formula & functional & remark & interfacial work of separation [J/m2] \\
\hline
ruthenium aluminide (110)/Zr-terminated calcium zirconate (010) & ML-r2SCAN+rVV10 & this method failed a lab check & 1.57 \\
yttrium(0001)/titanium monosilicide (001) & ML-r2SCAN+rVV10 & this method failed a lab check & 2.76 \\
yttrium(0001)/Sr-terminated strontium zirconate (010) & ML-r2SCAN+rVV10 & this method failed a lab check & 1.42 \\
magnesium(0001)/nickel germanide (210) & ML-r2SCAN+rVV10 & this method failed a lab check & 1.89 \\
lanthanum(111)/Sr-terminated strontium hafnate (101) & ML-r2SCAN+rVV10 & this method failed a lab check & 1.25 \\
aluminum(111)/Hf-terminated strontium hafnate (010) & ML-r2SCAN+rVV10 & this method failed a lab check & 1.15 \\
Pt₃Sn(111)/titanium monosilicide (001) & ML-r2SCAN+rVV10 & this method failed a lab check & 3.45 \\
iridium(111)/N-terminated ditantalum nitride (0001) & ML-r2SCAN+rVV10 & this method failed a lab check & 2.52 \\